Estimates, from a fitted model

Each compound, then its ML-estimated lattice thermal conductivity κ_L [W/(m K)]
BeSnAs<sub>2</sub> 17.1
Ba<sub>0.4</sub>Sn<sub>0.6</sub>S 0.98
RuGe<sub>0.2</sub>Sb<sub>2</sub>Mn<sub>0.8</sub> 1.96
Sr<sub>11</sub>Mg<sub>6</sub>As<sub>1.8</sub>Sb<sub>10.2</sub> 1.32
BaMn4Cl8 0.95
NiBiSeO (#129) 1.95
ZrGaNi 7.4
RuGe<sub>0.13</sub>Sb<sub>2</sub>Te<sub>0.87</sub> 1.29
Ho5(SnBi)2 2.15
C2/m Sb2TeI 0.75
VCu<sub>2</sub>Pd 7.2
Sb<sub>2</sub>OsO (#204) 4.31
YSiNi<sub>7</sub>Pt<sub>2</sub> 4.48
MgCoTl 2.58
tetragonal NdCu0.05Ag1.01As2 (P4/nmm) 2.35
NaCs<sub>2</sub>TbSe<sub>3</sub> 0.69
BaCu2GeTe4 0.87
K<sub>4</sub>SnS<sub>4</sub> 0.73
ZrBiIr 7.9
RhPdNb<sub>6</sub> 13.3
CsInCuSe3 0.93
SrCuSn 2.52
Nb<sub>0.81</sub>Co<sub>0.9</sub>Pd<sub>0.1</sub>Sb 3.11
GeSbTe<sub>3</sub> 0.75
ErPtRh 4.35
CdGe 1.28
YbSi2Sb2 4.24
NbPtSb 5.5
BaSb2S 1.06
La<sub>2</sub>InCl<sub>7</sub> (#62) 0.63
NdAsSc 5.2
ZrCo<sub>0.95</sub>Ir<sub>0.05</sub>Sb 11.8